Calculated results with some random noise added

With approximate HSE06, we obtain for Zn in place of one Al atom beside Ti replacing an Al atom in alpha-Al2O3 (R-3c) an energy of the +2/+1 transition above the valence band top of 0.59 eV.
With approximate HSE06, we obtain for the nearest-neighbour pair of substitutional Ti on the Si site and a vacancy left by a missing Si atom in 4H-SiC (remark: Ti_Si–v_Si(-4) may not be converged; Ti_Si–v_Si can rearrange into a lower defect) a transition level above valence band (-3/-4) of 3.44 eV.
Calculations on the S_Ge-O_i pair in diamond-cubic Ge (Fd-3m) with approximate HSE06 yield a E(+1/0) − E_VBM of 0.65 eV.
Calculations on the Nb_Hf-Sc_Hf complex in monoclinic HfO2 with approximate HSE06 yield a thermodynamic charge transition level (0/-1) from the valence band of 4.03 eV.
Calculations on the first-neighbour pair formed by Ca at a site normally held by Ga and Mg occupying one Ga site in β-Ga2O3 with approximate HSE06 yield a ε(-1/-2) − E_V of 1.32 eV.